Machine-learning estimates, not calculations

Sb in interstitial configuration [-1] in germanium was studied in ML-predicted r2SCAN, where its migration enthalpy equals 0.87 eV.
Sb in interstitial configuration with charge 0 in WS2 (bulk 2H) was studied in ML-predicted HSE06, where its migration barrier equals 0.85 eV.
Within estimated r2SCAN, the interstitial Nb atom in the +1 charge state in GeO2 (P3121) (α-quartz) is found to have an energy barrier for diffusion (excluding formation) of 1.55 eV.
Within ML-r2SCAN, F migration by the vacancy mechanism in GaP (F-43m) (zinc-blende, on P's site, paired with a vacancy of P, charge -1) is found to have a long-range migration barrier of 2.66 eV.
Ag interstitial with charge +1 in C (Fd-3m) (diamond-cubic) was studied in ML-estimated r2SCAN, where its long-range migration barrier equals 0.73 eV.
Diffusing Si interstitials carrying total charge +2 in GaSb (zinc-blende) was studied in ML-predicted HSE06, where its activation energy for migration equals 0.99 eV.
The interstitial Sc atom, q = +1 in LiTaO3 (R3c) (rhombohedral) was studied in surrogate r2SCAN, where its kinetic barrier to long-range diffusion equals 1.58 eV.
Within ML-predicted r2SCAN, Y migration by the vacancy mechanism in CdTe (F-43m) (zinc-blende, on Cd's site, paired with a vacancy of Cd, charge -1) is found to have a migration barrier of 1.27 eV.
Within ML-HSE06, the interstitial Au atom with charge +3 in Ga2O3 (β-phase) is found to have a migration enthalpy of 1.19 eV.
Within estimated HSE06, the +2 state of Ni_Ti with a neighbouring V_Ti in TiO2 (I41/amd) (anatase) is found to have a migration barrier of 2.44 eV.
Interstitially diffusing S carrying total charge +2 in β-Si3N4 was studied in ML-estimated r2SCAN, where its migration enthalpy equals 0.58 eV.
Interstitial Pt atoms in the +2 charge state in MoS2 (P63/mmc) (bulk 2H) was studied in ML-estimated r2SCAN, where its kinetic barrier to long-range diffusion equals 1.15 eV.
Within surrogate r2SCAN, the Cr_C–V_C complex, q = +3 in SiC (P63mc) (4H) is found to have an energy barrier for diffusion (excluding formation) of 5.38 eV.
Within surrogate HSE06, phosphorus migration by the vacancy mechanism in Al2O3 (C2/m) (θ-phase, on O's site, paired with a vacancy of O, charge +1) is found to have a migration barrier of 2.75 eV.
The Mo_Zn-V_Zn pair with charge +2 in zinc-blende ZnTe was studied in ML-predicted HSE06, where its long-range migration barrier equals 1.85 eV.
Within ML-predicted r2SCAN, In migration by the interstitial mechanism in HfO2 (Pca21) (polar orthorhombic, charge +1) is found to have a migration energy of 1.67 eV.
Within ML-predicted r2SCAN, N atom at an interstitial site [+3] in wurtzite ZnO is found to have a long-range migration barrier of 1.37 eV.
Within surrogate r2SCAN, Al_N with a neighbouring V_N in TiN (rock-salt) is found to have a migration barrier of 3.79 eV.
Within surrogate r2SCAN, the interstitial Mo atom in the +2 charge state in AlAs (zinc-blende) is found to have an energy barrier for diffusion (excluding formation) of 1.37 eV.
Ga_int [+1] in cuprite Cu2O was studied in estimated HSE06, where its activation energy for migration equals 0.57 eV.
Ge on interstitial sites [+4] in SnO (tetragonal) was studied in estimated HSE06, where its rate-limiting migration barrier equals 1.17 eV.
The F_Ti–V_Ti complex in Ti (hcp) was studied in ML-r2SCAN, where its kinetic barrier to long-range diffusion equals 1.13 eV.
Within surrogate r2SCAN, mobile interstitial Al in the +1 charge state in ZrSiO4 (zircon-type) is found to have a diffusion barrier of 1.18 eV.
Be atom at an interstitial site in charge state 0 in WSe2 (P63/mmc) (bulk 2H) was studied in ML-estimated r2SCAN, where its long-range migration barrier equals 1.05 eV.
Within ML-HSE06, interstitial boron diffusion in Y2O3 (Ia-3) (bixbyite, charge +3) is found to have an energy barrier for diffusion (excluding formation) of 2.07 eV.
Within ML-estimated HSE06, Te atom at an interstitial site in the +6 charge state in SrTiO3 (I4/mcm) (tetragonal) is found to have a long-range migration barrier of 2.97 eV.
Within estimated HSE06, interstitial antimony diffusion in CaF2 (Fm-3m) (fluorite-type, charge +3) is found to have a kinetic barrier to long-range diffusion of 1.94 eV.
Within ML-estimated r2SCAN, the +3 state of interstitially diffusing Nb in In2O3 (bixbyite) is found to have a diffusion barrier of 1.77 eV.
Within surrogate r2SCAN, S_O–V_O pair [0] in Sc2O3 (bixbyite) is found to have a migration energy of 3.13 eV.
Fe(i), q = +2 in HfZrO4 (ordered ferroelectric) was studied in ML-estimated r2SCAN, where its migration enthalpy equals 2.33 eV.
Si migration by the interstitial mechanism in LaAlO3 (R-3c) (rhombohedral, charge +2) was studied in ML-estimated r2SCAN, where its rate-limiting migration barrier equals 1.83 eV.
Within ML-estimated r2SCAN, Zn_Ir–V_Ir pair in fcc Ir is found to have a diffusion barrier of 2.32 eV.